* TlTaS3 (Pnma): ML-r2SCAN meta-GGA r2SCAN band gap without spin-orbit coupling 0.65 eV
* ZnMg30BaO32 (P4/mmm, No. 123): ML-r2SCAN meta-GGA energy separation between the two highest valence bands 0.040 eV
* Si3Sc2Mg3 (Immm, No. 71): ML-r2SCAN meta-GGA lowest plasma frequency ωp 2.41 eV
* Sr5SeS3O (P-1): ML-r²SCAN shifted to the HSE06 gap + spin-orbit coupling optical birefringence (λ → ∞) 0.0078
* IClO4F2 (P2_12_12_1, No. 19), 300 K: ML-r²SCAN+rVV10 phonon thermal diffusivity 0.54 mm²/s
* CaY2TiO6 (R3): ML-HSE06 hybrid DFT reflectivity below the band gap 0.108
* DyMoSO4F5 (C2/c), at 300 K: ML-r²SCAN+U phonon frequency below which 90% of the heat is carried 254 1/cm
* NiIn2CrZr8Ge2C5 (P4/nmm, No. 129): ML-r2SCAN meta-GGA real part ε1 of the complex permittivity for 633 nm light 4.6